Calculated results with some random noise added

approximate HSE06 gives Si vacancy in Si2N2O in Cmc21 (remark: a lower state of v_Si(+1) may be missing; v_Si can rearrange into a lower defect) a transition level above valence band (+1/0) of 1.32 eV.
approximate HSE06 gives La at a site normally held by Al as a nearest neighbour of Ge occupying one Al site in α-Al2O3 in R-3c (remark: some electrons of Ge_Al–La_Al(-3) may be the host's own; some electrons of Ge_Al(-3) may be the host's own) a pair binding energy (Ge_Al(-3) + La_Al(0) → Ge_Al–La_Al(-3)) of 0.77 eV.
approximate HSE06 gives interstitial H next to interstitial O in diamond cubic Si in Fd-3m a transition level above valence band (+1/-1) of 1.11 eV.
approximate HSE06 predicts that Ge on the Si site paired with Ti on the Si site in 4H-SiC in P63mc has a defect-pair binding energy for Ge_Si(0) + Ti_Si(-1) → Ge_Si–Ti_Si(-1) of 0.22 eV.
approximate HSE06 gives the F interstitial directly beside one O atom in place of a host F atom in fluorite CaF2 a binding energy, neutral complex from neutral partners of 2.45 eV.
approximate HSE06 gives N substituting for P in the first coordination shell of substitutional Cd on the In site in ZB InP an association energy for Cd_In(-1) + N_P(0) → Cd_In–N_P(-1) of -0.16 eV.
approximate HSE06 predicts that a complex of rhenium replacing a molybdenum atom and the molybdenum vacancy in 2H-MoS2 in P63/mmc (remark: the donor level of Re_Mo is probably too deep) has a neutral complex dissociation energy of 1.6 eV.
approximate HSE06 gives the nearest-neighbour pair of substitutional Fe on the Ga site and the N-on-O substitution in β-Ga2O3 a reaction energy gain for Fe_Ga(0) + N_O(0) → Fe_Ga–N_O(0) of -0.29 eV.
approximate HSE06 predicts that B on Be's site next to F on O's site in bromellite (BeO) (remark: B_Be–F_O can rearrange into a lower defect) has a location of ε(+1/0) above the valence band edge of 6.06 eV.
approximate HSE06 gives cadmium substituting for gallium beside a calcium atom occupying a gallium site in alpha-GaN a stabilization energy of the pair in Ca_Ga(+1) + Cd_Ga(0) → Ca_Ga–Cd_Ga(+1) of 0.19 eV.
approximate HSE06 gives the F_O-N_O complex in bixbyite In2O3 a binding energy for F_O(+1) + N_O(0) → F_O–N_O(+1) of 0.28 eV.
approximate HSE06 predicts that an extra, interstitial O atom beside a F interstitial in SiGe, ordered as zinc blende (the real alloy is random) (remark: F_i can rearrange into a lower defect) has a stabilization energy of the pair in F_i(-1) + O_i(0) → F_i–O_i(-1) of 0.58 eV.
approximate HSE06 gives a complex of As on the Ge sublattice and the P_Ge substitutional defect at nearest-neighbour separation in diamond-cubic Ge in Fd-3m a binding energy of the neutral pair of 0.29 eV.
approximate HSE06 predicts that gallium substituting for arsenic next to a silicon atom occupying an arsenic site in zinc-blende GaAs has a transition level above valence band (0/-1) of 0.67 eV.
approximate HSE06 predicts that Si on the B site beside B in place of one N atom in h-BN in P63/mmc has a binding energy (attraction positive) for B_N(-1) + Si_B(0) → B_N–Si_B(-1) of 1.97 eV.
approximate HSE06 gives substitutional lithium on the zinc sublattice in wurtzite ZnO in P63mc (remark: a level of Li_Zn(0) may be missing; Li_Zn probably holds its hole too weakly here) a depth of the 0/-1 level below the CBM of 2 eV.